Estimates for ideal, clean interfaces

estimated r²SCAN+rVV10 predicts that a Rh2P (111) [Fm-3m]/Sb2Te (0001) [P-3m1] junction has a work of separation W_sep of 1.33 J m-2. estimated r²SCAN+rVV10 predicts that a PtSi (100) [Pnma]/YNi2 (100) [Fd-3m] junction has a work of separation W_sep of 3.94 J m-2. estimated r²SCAN+rVV10 gives Fm-3m PbSe(110) on Fm-3m Cs2GeF6(110) a work of separation W_sep of 0.33 J m-2. estimated r²SCAN+rVV10 predicts that Pm-3m TbHg(100) on Cmcm FeAl6(111) has a work of separation W_sep of 2.69 J m-2. estimated r²SCAN+rVV10 predicts that a ZrTe (10-10) [P-6m2]/CoGe2 (201) [Cmce] junction has a work of separation W_sep of 0.82 J m-2. estimated r²SCAN+rVV10 predicts that a Fe3Al (100) [Fm-3m]/SrNbO3 (010) [Pnma] junction has a work of separation W_sep of 3.67 J m-2. estimated r²SCAN+rVV10 predicts that Pt(001) on MoN(10−10) (δ-MoN structure) (remark: this method has passed no lab check, and failed one on pairs that react) has a work of separation W_sep of 3.39 J m-2. estimated r²SCAN+rVV10 predicts that a Ti8C5 (01-12) [R-3m]/LuNiSb (100) [F-43m] junction (remark: this method failed a lab check: work of separation) has a work of separation W_sep of 2.42 J m-2. estimated r²SCAN+rVV10 gives a Si3N4 (10-10) [P31c]/TlCl (110) [Pm-3m] junction a work of separation W_sep of 1.6 J m-2. estimated r²SCAN+rVV10 predicts that a ZnS (100) [F-43m]/GaN (10-10) [P63mc] junction has a work of separation W_sep of 1.2 J m-2. estimated r²SCAN+rVV10 predicts that a ThSiO4 (110) [I41/amd]/Si2N2O (100) [Cmc21] junction has a work of separation W_sep of 2.5 J m-2. estimated r²SCAN+rVV10 predicts that a LiC (011) [Immm]/DyNiSb (100) [F-43m] junction has a work of separation W_sep of 1.09 J m-2. estimated r²SCAN+rVV10 gives a KPrO2 (10-14) [R-3m]/CdZnTe2 (100) [P-4m2] [zincblende (110)] junction a work of separation W_sep of 0.47 J m-2. estimated r²SCAN+rVV10 predicts that Fm-3m Pb(100) on P213 PtAl(100) has a work of separation W_sep of 1.71 J m-2. estimated r²SCAN+rVV10 predicts that Fddd InOF(101) on Pnma LaInO3(001) has a work of separation W_sep of 1.92 J m-2. estimated r²SCAN+rVV10 predicts that an Y5Ge3 (10-10) [P63/mcm]/V2AlC (10-10) [P63/mmc] junction has a work of separation W_sep of 2.03 J m-2. estimated r²SCAN+rVV10 gives a NbN (10-10) [P-6m2]/Co2MnSi (111) [Fm-3m] junction a work of separation W_sep of 3.04 J m-2. estimated r²SCAN+rVV10 predicts that a CrSb (0001) [P63/mmc]/Cu (100) [Fm-3m] junction has a work of separation W_sep of 2.13 J m-2. estimated r²SCAN+rVV10 gives a Ti3InN (110) [Pm-3m]/Au (100) [Fm-3m] junction a work of separation W_sep of 4.01 J m-2. estimated r²SCAN+rVV10 gives an YB2 (10-11) [P6/mmm]/CuRhO2 (10-14) [R-3m] junction (remark: this method failed a lab check: work of separation) a work of separation W_sep of 3.87 J m-2. estimated r²SCAN+rVV10 predicts that a NbB2 (0001) [P6/mmm]/MoO2 (010) [P21/c] junction has a work of separation W_sep of 3.63 J m-2. estimated r²SCAN+rVV10 gives a Ca5P3O12F (11-20) [P63/m]/KDyS2 (0001) [R-3m] junction a work of separation W_sep of 0.72 J m-2. estimated r²SCAN+rVV10 gives I-42m Cu2CdSnTe4(001) on Fm-3m AgCl(100) a work of separation W_sep of 0.46 J m-2. estimated r²SCAN+rVV10 predicts that a Na (100) [Im-3m]/InP (100) [F-43m] junction (remark: this method failed a lab check: work of separation) has a work of separation W_sep of 1.68 J m-2.